About these data: all values are estimated by a machine-learned model of the named method and are neither calculated nor measured. Some random noise has been added.

The pair dissociation energy (energy needed to split the neutral pair into isolated neutral defects) that ML-HSE06 assigns to a vacant Si site and substitutional Mg on the Ge site on neighbouring sites in SiGe, ordered as zinc blende (the real alloy is random) is 2.6 eV.
In the ML-HSE06 description of the nearest-neighbour pair of As occupying one Ge site and vanadium at an interstitial site in SiGe, ordered as zinc blende (the real alloy is random), the pairing energy (isolated neutral defects minus neutral pair, positive if bound) is about 0.6 eV.
With exchange and correlation described by ML-HSE06, the pair binding strength (energy by which the neutral pair lies below its separate neutral constituents) for a substitutional Na atom in the first coordination shell of an extra Ag atom between lattice sites in silicon is about 2.6 eV.
Question: For a pair of adjacent defects in Ge comprising substitutional Se and substitutional Cd on the Ge site, what is the pair dissociation energy (energy needed to split the neutral pair into isolated neutral defects) in ML-HSE06? Answer: 1.85 eV.
We report the ML-HSE06 association energy (energy released on pairing, with all species neutral) for the first-neighbour pair formed by substitutional Ta on the Si site and substitutional Al in silicon as 0.7 eV.
Here the defect-pair binding energy for the Mn-on-Ge substitution next to one Au atom in an interstitial position in SiGe (F-43m) (remark: all defects neutral) is given by ML-HSE06 as 1.7 eV.
In the case of the O interstitial added to a vacant site bordered by two Sb in substitutional positions in silicon, the capture energy (drop in energy on adding one neutral interstitial to the neutral cluster) from ML-HSE06 is about 2.54 eV.
Property: binding energy (cost of moving the two defects far apart, all species neutral); system: the Zr-on-Si substitution and Fe at a site normally held by Ge in adjacent positions in the SiGe, ordered as zinc blende (the real alloy is random) lattice; ML-HSE06 value: 1.90 eV.
For substitutional Pd on the Ge site and Sn occupying one Si site in adjacent positions in the SiGe (F-43m) lattice, the pair dissociation energy (energy needed to split the neutral pair into isolated neutral defects) expected from ML-HSE06 is about 0.17 eV.
[ML-HSE06] The neutral-pair binding energy for substitutional C paired with a substitutional Si atom at nearest-neighbour distance in Ge is about 0.1 eV.
